Machine-learning estimates for real and hypothetical materials:

[ML-r2SCAN+rVV10] stack of two FeTe₂ monolayers (remark: this method failed a lab check): work of adhesion (Wad) = 0.446 J m⁻²
[ML-r2SCAN+rVV10] bilayer Nb4La2PdSe12 (remark: this method failed a lab check): work of adhesion (Wad) = 0.340 J m⁻²
[ML-r2SCAN+rVV10] stack of two YNbI monolayers (remark: this method failed a lab check): work of adhesion (Wad) = 0.299 J m⁻²
[ML-r2SCAN+rVV10] stack of two Ta₂FeS₆ monolayers (remark: this method failed a lab check): work of adhesion (Wad) = 0.330 J m⁻²
[ML-r2SCAN+rVV10] stack of two HfTeSe monolayers (remark: this method failed a lab check): work of adhesion (Wad) = 0.287 J m⁻²
[ML-r2SCAN+rVV10] bilayer ThTe3 (remark: this method failed a lab check): work of adhesion (Wad) = 0.294 J m⁻²
[ML-r2SCAN+rVV10] bilayer Nb2SiTe4 (remark: this method failed a lab check): work of adhesion (Wad) = 0.327 J m⁻²
[ML-r2SCAN+rVV10] stack of two Ta₂S monolayers (remark: this method failed a lab check): work of adhesion (Wad) = 0.622 J m⁻²
[ML-r2SCAN+rVV10] stack of two NiAsSe₃ monolayers (remark: this method failed a lab check): work of adhesion (Wad) = 0.311 J m⁻²
[ML-r2SCAN+rVV10] stack of two CoOCl monolayers (remark: this method failed a lab check): work of adhesion (Wad) = 0.244 J m⁻²
[ML-r2SCAN+rVV10] stack of two SnFeCl₅ monolayers (remark: this method failed a lab check): work of adhesion (Wad) = 0.205 J m⁻²
[ML-r2SCAN+rVV10] stack of two ScAgP₂S₆ monolayers (remark: this method failed a lab check): work of adhesion (Wad) = 0.242 J m⁻²